rhombohedral In₈Al₂₄SbP₃₁ in R3m (at 300 K) was studied in ML-r²SCAN+rVV10, where its median free path (heat carriers) equals 200 nm.

trigonal Au₄P₂S₆ in P-3m1 (at 300 K) was studied in ML-DFT-r2SCAN, where its median free path (heat carriers) equals 24.7 nm.

Within ML-r²SCAN+rVV10, tetragonal V₄Co₅As₅ in I-4 (at 300 K) is found to have a median free path (heat carriers) of 103 nm.

triclinic LiYTeSe₄ in P-1 (at 300 K) was studied in ML-r²SCAN+rVV10, where its median free path (heat carriers) equals 19.1 nm.

Within ML-DFT-r2SCAN, α-Li₇VN₄ (at 300 K) is found to have a median free path (heat carriers) of 16.0 nm.

Within ML-DFT-r2SCAN, monoclinic Zn₂BPO₆ in C2/c (at 300 K) is found to have a median free path (heat carriers) of 52 nm.

monoclinic TlHgSe in C2/m (at 300 K) was studied in ML-DFT-r2SCAN, where its median free path (heat carriers) equals 7.9 nm.

Within ML-DFT-r2SCAN, orthorhombic Sr₃CrN₄ in Pmn2₁ (at 300 K) is found to have a median free path (heat carriers) of 34.7 nm.

Within ML-DFT-r2SCAN, monoclinic Sr₂C₄O₉F₂ in C2/m (at 300 K) is found to have a median free path (heat carriers) of 9.3 nm.

Within ML-DFT-r2SCAN, Ga2SnGeSb2As2 in Pm (at 300 K) is found to have a median free path (heat carriers) of 167 nm.

Within ML-r²SCAN+rVV10, orthorhombic Ba₃BiO₃Br₃ in Pnma (at 300 K) is found to have a median free path (heat carriers) of 13.1 nm.

orthorhombic TlAlSe₃ in Cmc2₁ (at 300 K) was studied in ML-r²SCAN+rVV10, where its median free path (heat carriers) equals 6.6 nm.